These calculated values have been blurred a little, so none is exact

formula  system  method  binding energy for neutral defects (> 0 is attractive) [eV]
4H-SiC  defect pair of germanium incorporated on the silicon sublattice and vanadium incorporated on the silicon sublattice  approximate HSE06 hybrid DFT  0.05